Approximate values from a learned model for known or invented materials (not simulated directly).

[ML-r2SCAN+rVV10 with HSE06 band edges] Ag(111) (Fm3̄m)/K₂Se(111) (Fm3̄m) contact (remark: this method failed a lab check): electron injection barrier = 1.18 eV
[ML-r2SCAN+rVV10 with HSE06 band edges] TiRe(110) (Pm3̄m)/CaHI(001) (P4/nmm) contact (remark: this method failed a lab check): electron injection barrier = 0.79 eV
[ML-r2SCAN+rVV10 with HSE06 band edges] Hf₂Si(101) (I4/mcm)/LaOCl(001) (P4/nmm) contact (remark: this method failed a lab check): electron injection barrier = 0.90 eV
[ML-r2SCAN+rVV10 with HSE06 band edges] TaN(100) (Fm3̄m)/LuNbO₄(010) (C2/c) contact (remark: this method failed a lab check): electron injection barrier = 0.53 eV
[ML-r2SCAN+rVV10 with HSE06 band edges] V₂AlC(0001) (P6₃/mmc)/RuSb₂(101) (Pnnm) contact (remark: this method failed a lab check): electron injection barrier = 0.25 eV
[ML-r2SCAN+rVV10 with HSE06 band edges] WSi₂(101) (I4/mmm)/GeSb₂Te₄(0001) (R3̄m) contact (remark: this method failed a lab check): electron injection barrier = 0.00 eV
[ML-r2SCAN+rVV10 with HSE06 band edges] Au(100) (Fm3̄m)/YN(100) (Fm3̄m) contact (remark: this method failed a lab check): electron injection barrier = 0.15 eV
[ML-r2SCAN+rVV10 with HSE06 band edges] Au(111) (Fm3̄m)/GeTe(100) (Fm3̄m) contact (remark: this method failed a lab check): electron injection barrier = 0.40 eV